Surrogate-model predictions

{"formula": "Hf₅Si₃(0001)/Ca(100) interface", "xc": "surrogate r²SCAN+rVV10", "ideal work of separation [J/m²]": 2}
{"formula": "Ru(101̄1)/MgSb₂O₆(100) interface", "xc": "surrogate r²SCAN+rVV10", "remark": "this method failed a lab check: work of separation", "ideal work of separation [J/m²]": 2.4}
{"formula": "P213 CoSi(100) on P4/nmm ZrSiSe(001)", "xc": "surrogate r²SCAN+rVV10", "ideal work of separation [J/m²]": 0.76}
{"formula": "PtSi(101)/BiI₃(011̄2) interface", "xc": "surrogate r²SCAN+rVV10", "remark": "this method failed a lab check: work of separation", "ideal work of separation [J/m²]": 0.91}
{"formula": "Fm-3m TaC(100) on P6/mmm HfB2(0001)", "xc": "surrogate r²SCAN+rVV10", "ideal work of separation [J/m²]": 4.23}
{"formula": "P-4m2 AlGaAs2(001) [zincblende (100)] on P4/mbm KAlF4(001)", "xc": "surrogate r²SCAN+rVV10", "ideal work of separation [J/m²]": 0.17}
{"formula": "YPt₃(110)/NbSb₂(001) interface", "xc": "surrogate r²SCAN+rVV10", "ideal work of separation [J/m²]": 3.81}
{"formula": "Sr₂GeSe₄(010)/Rh₂O₃(010) interface", "xc": "surrogate r²SCAN+rVV10", "ideal work of separation [J/m²]": 1.15}
{"formula": "MgSb₂O₆(001)/TbNiSb(110) interface", "xc": "surrogate r²SCAN+rVV10", "ideal work of separation [J/m²]": 3.04}
{"formula": "Hf₃Si₂(100)/Mg₂PN₃(100) interface", "xc": "surrogate r²SCAN+rVV10", "remark": "this method failed a lab check: work of separation", "ideal work of separation [J/m²]": 1.8}
{"formula": "Nb₂Se₃(101̄)/CoB(110) interface", "xc": "surrogate r²SCAN+rVV10", "ideal work of separation [J/m²]": 1.59}
{"formula": "Pm-3n W(100) on I-43d Cu15Si4(100)", "xc": "surrogate r²SCAN+rVV10", "ideal work of separation [J/m²]": 4.39}
{"formula": "ThN(111)/ZrTe(101̄0) interface", "xc": "surrogate r²SCAN+rVV10", "ideal work of separation [J/m²]": 1.94}
{"formula": "RhSi(100)/LuRh₂(100) interface", "xc": "surrogate r²SCAN+rVV10", "ideal work of separation [J/m²]": 3.39}
{"formula": "A15 W(110)/TaAs₂(201̄) interface", "xc": "surrogate r²SCAN+rVV10", "ideal work of separation [J/m²]": 3.6}
{"formula": "Ta₂Te₃(201̄)/Li₂S(111) interface", "xc": "surrogate r²SCAN+rVV10", "remark": "this method failed a lab check: work of separation", "ideal work of separation [J/m²]": 0.31}